These calculated values have been blurred a little, so none is exact

formula, space group, case, method, remark, result
4H-silicon carbide, -, vanadium-on-Si substitution neighboring a C interstitial, approximate HSE06, -, transition level below conduction band (+2/+1) 2.45 eV
wurtzite ZnO, P63mc, Ag_Zn substitutional defect paired with the Cl-on-O substitution at nearest-neighbour distance, approximate HSE06, -, pair binding energy for a Fermi level at mid-gap 0.66 eV
α-Al2O3, -, nearest-neighbor pair of Ge in place of one Al atom and Ca at an Al site, approximate HSE06, some electrons of Ca_Al–Ge_Al(-3) may be the host's own, -2/-3 ionization level above the VBM 7.78 eV
monoclinic HfO2, -, Ta on Hf's site next to interstitial N, approximate HSE06, Ta_Hf–N_i can rearrange into a lower defect; N_i(-3) can rearrange into a lower defect; the host may rearrange around N_i(-3); N_i can rearrange into a lower defect, binding energy (Fermi level at the conduction band's bottom) -0.1 eV
"Hf0.5Zr0.5O2 in hafnia's polar orthorhombic form, with Hf and Zr in alternate (001) planes", -, La substituting for Hf in the first coordination shell of W occupying one Hf site, approximate HSE06, some electrons of La_Hf–W_Hf(-5) may be the host's own; La_Hf–W_Hf(-5) may not be converged; some electrons of W_Hf(-6) may be the host's own; W_Hf(-6) may not be converged; the host may rearrange around W_Hf(-6), binding energy with the Fermi level at the conduction band's bottom -0.31 eV
rhombohedral LaAlO3, R-3c, V_La-V_O complex, approximate HSE06, -, binding energy with pair and constituents neutral 7.58 eV
cubic Sc2O3, Ia-3, F_O-H_i pair, approximate HSE06, -, binding energy evaluated at mid-gap -0.03 eV
InGaZnO4, P2/m, "complex of N replacing an O atom and a vacancy on the O site, an ordered alloy", approximate HSE06, the host may rearrange around N_O–v_O(+7); N_O–v_O(+7) may not be converged; N_O(+5) may not be converged, fixed-charge binding energy (q = +7) -1.66 eV